However they are worded, all statements below give machine-learned estimates of the named method's results, not calculations or measurements. Some random noise has been added.

Applied to the first-neighbour pair formed by the Mg-on-Zn substitution and a single H interstitial in ZnS (F-43m), estimated HSE06 gives the pair dissociation energy (energy needed to split the neutral pair into isolated neutral defects) as 1.19 eV.
Evaluating the relaxed work of separation (impurity left on the energetically preferred surface) for the TiN(001)/C49-type TiSi2(111) stack with N at a dose of 2.9e14 cm^-2 between the layers (remark: not checked against measurements) with estimated r2SCAN gives 1.0 J/m2.
With exchange and correlation described by estimated r2SCAN, the interfacial dopant segregation energy for the W/Si(110) interface with substitutional As on the Si site (remark: an idealized interface) is -1.1 eV.
Entry for YSb on Ge(001) with an extra O atom between lattice sites at the interface (remark: an idealized interface): estimated r2SCAN interfacial segregation energy = -2.2 eV.
System: interstitial Cu adjacent to Re occupying one Mo site in bulk 2H-MoS2; functional: estimated HSE06; pair stabilization energy (energy saved by combining two neutral defects into a neutral complex): 0.89 eV.
The estimated HSE06 value of the binding energy for one O atom in place of a host Ge atom directly beside Al at a site normally held by Ge in Ge (Fd-3m) (remark: all defects neutral) is 1.4 eV.
For substitutional As located at the Si(110)/IrSn2 boundary (remark: an idealized interface), the interface segregation energy (referenced to the dopant inside the semiconductor, negative if the best interface site attracts it) expected from estimated r2SCAN is about -1.3 eV.
This section concerns Cu occupying one Ga site and Si substituting for P side by side in GaP, whose pair binding energy (energy of the isolated neutral defects minus that of the neutral pair) in estimated HSE06 is about 0.3 eV.
Within estimated r2SCAN+rVV10, the relaxed work of separation for the Ag(001)-on-RuB2(110) (ruthenium diboride structure) interface carrying Cl at an areal density of 13.7 nm^-2 (remark: this method has passed no lab check, and failed one on pairs that react) comes to 2.0 J/m².
What does estimated HSE06 give for the pairing energy (isolated neutral defects minus neutral pair, positive if bound) of the nearest-neighbour pair of substitutional H on the As site and a single Mg atom replacing In in In0.5Ga0.5As, with In and Ga in alternate (001) planes (the real alloy is mostly random)? 0.5 eV.
For As on the Ge sublattice in the first coordination shell of La on the Ge sublattice in germanium, the neutral-pair binding energy expected from estimated HSE06 is about 1.45 eV.
Estimated HSE06 puts the association energy (energy released on pairing, with all species neutral) for bulk 2H-WSe2 with the Nb interstitial sitting right next to one Na atom in an interstitial position at 0.7 eV.
With the estimated r2SCAN functional, the film-substrate work of separation (including relaxation, with the impurity remaining on the surface where it is more stable) for Be(0001)/MgF2(101) (rutile structure) with 4.9 atoms of S per square nanometre between film and substrate (remark: not checked against measurements) works out to 0.1 J/m².
Here the segregation energy per atom (most stable interface position minus a position inside the semiconductor) for the B_Ge substitutional defect at the Lu5Si3/Ge(001) interface (remark: an idealized interface) is given by estimated r2SCAN as about -0.2 eV.
As for the Rh(001)/ZnGa2O4(001) (spinel structure) boundary decorated with an amount of N equivalent to 0.20 ML (remark: this method failed a lab check: a work of adhesion's change between two substrates), the relaxed adhesion energy (work per area to split the interface, minimized over which surface keeps the impurity) with estimated r2SCAN+rVV10 comes out at about 1.17 J/m2.
Checked the estimated HSE06 pairwise binding energy for one Cu atom in an interstitial position in the first coordination shell of the Nb interstitial in SiGe (remark: all defects neutral) and got 0.7 eV.
The predicted interfacial work of separation (both surfaces relaxed, impurity retained by the one that binds it more strongly) for an overlayer of Bi(0001) on WO3(-101) (monoclinic tungsten trioxide structure) with 1.4e15 atoms/cm² of S at the buried interface (remark: not checked against measurements), using estimated r2SCAN, is about 0.0 J/m².
